According to ML-DFT (r2SCAN), glassy In0.66Sn0.26Si0.08O1.67 (remark: a learned potential made the glass) has an ε(0) of 14.9.
At the ML-DFT (r2SCAN) level, glassy silicon barium boron aluminum oxynitride (Si0.8Ba0.1B0.06Al0.04O0.906N0.629) (remark: a learned potential made the glass) shows an ε(0) of 7.02.
According to ML-DFT (r2SCAN), glassy Si0.67Al0.33O1.83 (remark: a learned potential made the glass) has an ε(0) of 4.73.
According to ML-DFT (r2SCAN), glassy Ti0.44Sn0.33Te0.23 (remark: a learned potential made the glass) has an ε(0) of 22.1.
At the ML-DFT (r2SCAN) level, glassy Sn0.83Ca0.11Zr0.06O1.89 (remark: a learned potential made the glass) shows an ε(0) of 14.7.
At the ML-DFT (r2SCAN) level, amorphous P38Se62 (remark: a learned potential made the glass) shows an ε(0) of 9.9.
At the ML-DFT (r2SCAN) level, amorphous Te65Y35 oxide (remark: a learned potential made the glass) shows an ε(0) of 16.8.
According to ML-DFT (r2SCAN), glassy Ta0.51P0.19Si0.17Al0.13O2.29 (remark: a learned potential made the glass) has an ε(0) of 9.6.
At the ML-DFT (r2SCAN) level, (Al<sub>2</sub>O<sub>3</sub>)<sub>0.526</sub>(Y<sub>2</sub>O<sub>3</sub>)<sub>0.228</sub>(HfO<sub>2</sub>)<sub>0.246</sub> glass (remark: a learned potential made the glass) shows an ε(0) of 12.7.
At the ML-DFT (r2SCAN) level, glassy Se0.84Ge0.1S0.06 (remark: a learned potential made the glass) shows an ε(0) of 7.7.
According to ML-DFT (r2SCAN), glassy silicon aluminum oxynitride (Si0.63Al0.37O1.32N0.33) (remark: a learned potential made the glass) has an ε(0) of 6.22.
At the ML-DFT (r2SCAN) level, amorphous Si89Zr11 oxynitride with 50% N (remark: a learned potential made the glass) shows an ε(0) of 7.7.
At the ML-DFT (r2SCAN) level, amorphous Ti55Ca45 oxide (remark: a learned potential made the glass) shows an ε(0) of 19.4.
According to ML-DFT (r2SCAN), glassy B0.7Ti0.17Si0.07Al0.06O1.62 (remark: a learned potential made the glass) has an ε(0) of 5.32.
According to ML-DFT (r2SCAN), amorphous Mo65Nb35 oxynitride with 39% N (remark: a learned potential made the glass) has an ε(0) of 24.1.
According to ML-DFT (r2SCAN), (HfO<sub>2</sub>)<sub>0.529</sub>(PbO)<sub>0.243</sub>(TiO<sub>2</sub>)<sub>0.169</sub>(Ta<sub>2</sub>O<sub>5</sub>)<sub>0.058</sub> glass (remark: a learned potential made the glass) has an ε(0) of 21.2.
According to ML-DFT (r2SCAN), amorphous B41N35Si24 at 2.648 g/cm³ (remark: a learned potential made the glass) has an ε(0) of 12.8.
According to ML-DFT (r2SCAN), amorphous Si42B35Hf23 oxide (remark: a learned potential made the glass) has an ε(0) of 5.90.
According to ML-DFT (r2SCAN), glassy Ti0.52La0.35Ge0.13O1.82 (remark: a learned potential made the glass) has an ε(0) of 22.6.
At the ML-DFT (r2SCAN) level, amorphous Zr81Te12Lu7 oxide (remark: a learned potential made the glass) shows an ε(0) of 22.0.
According to ML-DFT (r2SCAN), glassy Zr0.56Ta0.25Ti0.19O2.12 (remark: a learned potential made the glass) has an ε(0) of 23.2.
At the ML-DFT (r2SCAN) level, glassy Si0.68La0.32O1.84 (remark: a learned potential made the glass) shows an ε(0) of 9.7.
At the ML-DFT (r2SCAN) level, glassy InSnZnOx (In:Sn:Zn = 40:31:29) (remark: a learned potential made the glass) shows an ε(0) of 15.3.
At the ML-DFT (r2SCAN) level, glassy silicon calcium magnesium oxynitride (Si0.7Ca0.17Mg0.13O0.538N0.775) (remark: a learned potential made the glass) shows an ε(0) of 9.3.